# Estimates from a network trained on simulations (not calculations)

[ML-r²SCAN+rVV10 with HSE06 band edges] GeO (germanium(II) oxide) (Pca21, orthorhombic), K_Ge center, at the allowed chemical potentials that minimize its formation energy (remark: further charges may be stable): formation energy with Fermi level in mid gap = 0.7 eV
[ML-r²SCAN with HSE06 band edges] Zn3TeS2 (Cc, monoclinic), Sb_Te center, at the allowed chemical potentials that minimize its formation energy (remark: further charges may be stable): formation energy with Fermi level in mid gap = 0.6 eV
[ML-r²SCAN with HSE06 band edges] half-Heusler PtTbSb, Sn_Sb center, at the allowed chemical potentials that minimize its formation energy (remark: further charges may be stable): formation energy with Fermi level in mid gap = -0.4 eV
[ML-r²SCAN with HSE06 band edges] GaVO4 (gallium orthovanadate) (Cmcm, orthorhombic), Ag_i center, at the allowed chemical potentials that minimize its formation energy (remark: further charges may be stable): formation energy with Fermi level in mid gap = 1.3 eV
[ML-r²SCAN+rVV10 with HSE06 band edges] ordered Mg0.5Zn0.5Se (P-4m2, tetragonal), Mg_Zn center, at the allowed chemical potentials that minimize its formation energy (remark: further charges may be stable): formation energy with Fermi level in mid gap = 0.0 eV
[ML-r²SCAN with HSE06 band edges] MgGe2O5 (Pnma, orthorhombic), Vac_Mg center, at the allowed chemical potentials that minimize its formation energy (remark: further charges may be stable): formation energy with Fermi level in mid gap = 3.6 eV
[an ML model of the study of a defect (r²SCAN+rVV10, against HSE06's band edges)] Re8Se4S9O3 (P-1, triclinic), H_i center (remark: further charges may be stable): defect's formation energy in mid-gap, under the growth that favours it = 1.4 eV
[ML-r²SCAN with HSE06 band edges] MgSiAsP (Cc, monoclinic), C_P center, at the allowed chemical potentials that minimize its formation energy (remark: further charges may be stable): formation energy with Fermi level in mid gap = 2.1 eV
[ML-r²SCAN with HSE06 band edges] AgCuHgSiS4 (I-4), Ni on Cu's site, in the growth that favours it most (remark: further charges may be stable): formation energy with Fermi level in mid gap = 0.4 eV
[ML-r²SCAN with HSE06 band edges] BeLi2GeS4 (C2221, orthorhombic), Vac_Li center, at the allowed chemical potentials that minimize its formation energy (remark: further charges may be stable): formation energy with Fermi level in mid gap = 0.4 eV
[ML-r²SCAN with HSE06 band edges] Sb2O3 (diantimony trioxide) (Pccn, orthorhombic), Li_i center, at the allowed chemical potentials that minimize its formation energy (remark: further charges may be stable): formation energy with Fermi level in mid gap = 0.8 eV
[ML-r²SCAN with HSE06 band edges] ordered Ga0.5Al1.5O3 (R-3, rhombohedral), Si_Al center, at the allowed chemical potentials that minimize its formation energy (remark: further charges may be stable): formation energy with Fermi level in mid gap = 0.7 eV